ML-DFT (r2SCAN) gives the (113) surface of La3SbHO2Cl (P4/nmm) an ionization energy of 3.18 eV.